Output of a DFT surrogate for possibly hypothetical materials.

[ML-r²SCAN with HSE06 band edges] NbPtSi contact on Si (100) (remark: this method failed a lab check): n-type SBH = 0.60 eV
[ML-r²SCAN with hybrid band edges] interface between Mg0.6Al0.4O1.2 and Si (remark: a learned potential made the glass; this method failed a lab check): conduction band offset (insulator relative to the semiconductor) = 1.49 eV
[ML-r²SCAN with HSE06's shift] Si–Mg–O–N glass (26.7 at.% Si, 17.8 at.% Mg, 23.8 at.% O and 31.6 at.% N) (remark: a learned potential made the glass; this method failed a lab check): predicted E_Tauc = 4.75 eV
[ML-DFT-HSE06] LaScMo3O12 (Pbcn, no. 60): ion-clamped dielectric constant = 3.07
[ML-DFT-r2SCAN] Mn4Co5Sb4 (I4/m, no. 87): bulk modulus = 100 GPa
[ML-DFT-r2SCAN] RbLi6AsO6 (Pbca, no. 61): predicted band gap = 4.34 eV
[ML-r²SCAN+U] ZnNiV2O7 (P21): formation energy = -2.04 eV per atom
[ML-r²SCAN with hybrid band edges] interface between Mg0.8Ta0.2O1.11N0.12 and WSe2 monolayer (remark: a learned potential made the glass; this method failed a lab check): conduction band offset (insulator relative to the semiconductor) = 2.25 eV
[ML-r²SCAN+rVV10] trigonal SiO2 (10-10)/Y2SiO5 (20-1) junction (remark: this method failed a lab check): ideal work of separation (W_sep) = 2.76 J m⁻²
[ML-r²SCAN+rVV10] TlGa8Sn7Sb8 (Pmmm): bulk modulus = 45.7 GPa
[ML-r²SCAN+rVV10] amorphous Sn55Si45 oxide (remark: a learned potential made the glass): volumetric mass density = 4.46 g/cc
[ML-r²SCAN and r²SCAN+rVV10] Sr2YUS6 (P21/c, no. 14): ion-clamped dielectric constant = 5.81
[ML-r²SCAN+U] SrBaTiNbO6 (F-43m): formation energy = -3.33 eV per atom
[ML-r²SCAN+rVV10] Ta7NbCu4Te24 (Ima2, no. 46): formation energy = -0.31 eV per atom
[an ML model of the study of adsorption in HSE06+D4 (starting from r²SCAN+rVV10's structures)] CaCoPd (Pnma), (001) surface: ΔE_ads(CO) at the HSE06-D4 level = -1.72 eV
[ML-DFT-r2SCAN] C13H14O2 (P21): ion-clamped dielectric constant = 2.78
[ML-r²SCAN with hybrid band edges] interface between P0.8Mg0.2O2.2 and 4H-SiC (remark: a learned potential made the glass; this method failed a lab check): conduction band offset (insulator relative to the semiconductor) = 4.42 eV
[ML-DFT-r2SCAN] Mg3B2N4 (Pnna): optical dielectric constant calculated with r2SCAN = 3.58
[ML-r²SCAN with HSE06 band edges] YIr2 contact on 6H-SiC (000-1) (remark: this method failed a lab check): n-type SBH = 0.99 eV
[ML-r²SCAN with HSE06's shift] Ca–Ta–In–Si–O glass (22.3 at.% Ca, 12.9 at.% Ta, 2.7 at.% In, 1.2 at.% Si and 60.9 at.% O) (remark: a learned potential made the glass; this method failed a lab check): predicted E_Tauc = 5.11 eV
[ML-r²SCAN+rVV10] NiSb (0001)/InOF (100) junction (remark: this method failed a lab check): ideal work of separation (W_sep) = 1.80 J m⁻²
[ML-r²SCAN with HSE06 band edges] Co2Ge3S3 (R-3), Cl on S's site (remark: further charges may be stable): (+/0) thermodynamic transition level above the valence band edge = 1.08 eV
[ML-DFT-r2SCAN] CuTl on amorphous Al2O3 (remark: a learned potential made the glass; this method failed a lab check): effective work function (EWF) = 3.88 eV
[ML-r²SCAN+U+rVV10] H2MgO4 (I41/amd, no. 141), (001)-oriented surface: ionization energy = 6.40 eV